These calculated values have been blurred a little, so none is exact

When a substitutional indium impurity paired with interstitial chromium in diamond cubic Si is calculated with approximate HSE06, the binding energy (positive if they attract) (between neutral defects) is 1.69 eV. When hafnium-site zirconium paired with a hafnium vacancy in monoclinic HfO<sub>2</sub> is calculated with approximate HSE06 (remark: Zr_Hf–v_Hf(-4) may not be converged; v_Hf(-4) may not be converged), the binding energy (positive if they attract) (Zr_Hf(0) + v_Hf(-4) → Zr_Hf–v_Hf(-4)) is 0.17 eV. We ran approximate HSE06 on silicon-site gallium paired with silicon-site magnesium in 4H-SiC (P6<sub>3</sub>mc, #186) and found that its binding energy (positive if they attract) (Fermi level at the valence band's top) is -0.05 eV. We ran approximate HSE06 on nitrogen-site oxygen paired with an aluminum vacancy in wurtzite AlN (remark: v_Al can rearrange into a lower defect) and found that its binding energy (positive if they attract) (O_N(+1) + v_Al(-2) → O_N–v_Al(-1)) is 2.37 eV.